Estimates for ideal, clean interfaces

Zr$_5$Te$_4$(110) on hexagonal Si$_3$N$_4$(10-10) by ML-predicted r²SCAN+rVV10 (remark: this method failed a lab check: work of separation) -> work of separation W$_{sep}$ 1.86 J m-2
LaCd(100) on Na(100) by ML-predicted r²SCAN+rVV10 -> work of separation W$_{sep}$ 0.81 J m-2
Ir(111) on BaMg$_2$Sb$_2$(0001) by ML-predicted r²SCAN+rVV10 (remark: this method failed a lab check: work of separation) -> work of separation W$_{sep}$ 2.32 J m-2
BeO(11-20) on Na$_3$OCl(100) by ML-predicted r²SCAN+rVV10 -> work of separation W$_{sep}$ 1.5 J m-2
Im-3m Nb(110) on C2/m TaTe2(20-1) by ML-predicted r²SCAN+rVV10 -> work of separation W$_{sep}$ 1.81 J m-2
TbTe(100) on YPd$_3$(100) by ML-predicted r²SCAN+rVV10 -> work of separation W$_{sep}$ 2.24 J m-2
Re-terminated rhenium diboride-type ReB$_2$(0001) with a Re(0001) overlayer by ML-predicted r²SCAN+rVV10 (remark: this method has passed no lab check, and failed one on pairs that react) -> work of separation W$_{sep}$ 5.9 J m-2
RuO$_2$(110) on CoF$_2$(100) by ML-predicted r²SCAN+rVV10 (remark: this method failed a lab check: work of separation) -> work of separation W$_{sep}$ 0.79 J m-2
MgAg(110) on MoP(0001) by ML-predicted r²SCAN+rVV10 -> work of separation W$_{sep}$ 3.03 J m-2
Fm-3m CoSi2(110) on P4/mmm TaRu(101) by ML-predicted r²SCAN+rVV10 -> work of separation W$_{sep}$ 4.7 J m-2
HoHg(111) on NbB$_2$(10-11) by ML-predicted r²SCAN+rVV10 -> work of separation W$_{sep}$ 2.62 J m-2
Hf-terminated aluminium diboride-type HfB$_2$(0001) with a Ga(010) overlayer by ML-predicted r²SCAN+rVV10 (remark: this method has passed no lab check, and failed one on pairs that react) -> work of separation W$_{sep}$ 3.68 J m-2
HfMo$_2$(100) on PtGe$_2$(010) by ML-predicted r²SCAN+rVV10 -> work of separation W$_{sep}$ 3.69 J m-2
P4/mmm CoPt(001) on Fd-3m LiZn(111) by ML-predicted r²SCAN+rVV10 -> work of separation W$_{sep}$ 3.28 J m-2
Re(10-10) on RbCaF$_3$(100) by ML-predicted r²SCAN+rVV10 (remark: this method failed a lab check: work of separation) -> work of separation W$_{sep}$ 0.82 J m-2
β-YF3-type YF$_3$(001) with a Sb(0001) overlayer by ML-predicted r²SCAN+rVV10 (remark: this method failed a lab check: a work of adhesion's change between two substrates) -> work of separation W$_{sep}$ 0.29 J m-2